# Properties predicted by machine learning (not simulated directly)

Within ML-r2SCAN, monoclinic Ca4La2In2GaAg9 (Cm) is found to have a shear wave velocity of 1.7 km s⁻¹.

Within ML-r2SCAN, monoclinic lanthanum gold germanide LaAu3Ge (P2/m) is found to have a shear wave velocity of 1.4 km s⁻¹.

Within ML-r2SCAN, hexagonal BaZn3Sn2 intermetallic (P6/mmm) is found to have a shear wave velocity of 1.7 km s⁻¹.

monoclinic Sr12Zn8Te9S5O6 (P2/c) was studied in ML-r2SCAN+rVV10, where its shear wave velocity equals 2.4 km s⁻¹.

hexagonal PuFe3Pt2 intermetallic (P6/mmm) was studied in ML-r2SCAN, where its shear wave velocity equals 2.1 km s⁻¹.

Within ML-r2SCAN, La2HfZrP4 (P2/m) is found to have a shear wave velocity of 3.2 km s⁻¹.

Within ML-r2SCAN+U, Cu2CoGeO5 (C2/m) is found to have a shear wave velocity of 2.9 km s⁻¹.

orthorhombic titanium indium silver sulfide Ti2In3Ag3S8 (Imm2) was studied in ML-r2SCAN, where its shear wave velocity equals 1.8 km s⁻¹.

Within ML-r2SCAN+rVV10, trigonal silver manganese tin selenide AgMn2SnSe4 (P3m1) is found to have a shear wave velocity of 1.4 km s⁻¹.

Within ML-r2SCAN, Ba7Ag2Au2 (Imm2) is found to have a shear wave velocity of 1.14 km s⁻¹.

Within ML-r2SCAN, Ba3Sb2MoO11 (Pm) is found to have a shear wave velocity of 3.0 km s⁻¹.

monoclinic zirconium nickel germanide ZrNi3Ge2 (C2/m) was studied in ML-r2SCAN, where its shear wave velocity equals 2.9 km s⁻¹.

hexagonal strontium tungsten germanide SrW3Ge2 (P6/mmm) was studied in ML-r2SCAN, where its shear wave velocity equals 2.7 km s⁻¹.

orthorhombic titanium cobalt nickel germanide TiCo3Ni7Ge4 (Cmcm) was studied in ML-r2SCAN, where its shear wave velocity equals 2.9 km s⁻¹.

hexagonal Y8CoMg3 intermetallic (P6_3mc) was studied in ML-r2SCAN, where its shear wave velocity equals 2.2 km s⁻¹.

hexagonal MoV2 intermetallic (P6/mmm) was studied in ML-r2SCAN, where its shear wave velocity equals 3.2 km s⁻¹.

Within ML-r2SCAN, orthorhombic zirconium nickel boride Zr2Ni3B6 (Cmmm) is found to have a shear wave velocity of 5.0 km s⁻¹.

Within ML-r2SCAN, monoclinic strontium gallium iron silicide Sr4Ga2Fe8Si7 (P2/m) is found to have a shear wave velocity of 3.1 km s⁻¹.

Within ML-r2SCAN, triclinic sodium palladium aluminum fluoride Na2PdAlF6 (P-1) is found to have a shear wave velocity of 2.5 km s⁻¹.

Ag3BiS3 (R-3) was studied in ML-r2SCAN+rVV10, where its shear wave velocity equals 1.5 km s⁻¹.

Within ML-r2SCAN+rVV10, cubic Sc4Ag3 intermetallic (I-43d) is found to have a shear wave velocity of 2.2 km s⁻¹.

rhombohedral LaTmTi4Ag8S2 (R-3) was studied in ML-r2SCAN+rVV10, where its shear wave velocity equals 1.9 km s⁻¹.

rhombohedral platinum indium telluride PtIn2Te5 (R-3m) was studied in ML-r2SCAN+rVV10, where its shear wave velocity equals 1.4 km s⁻¹.

orthorhombic CsK3Np8Rh4S16 (Cmmm) was studied in ML-r2SCAN, where its shear wave velocity equals 2.1 km s⁻¹.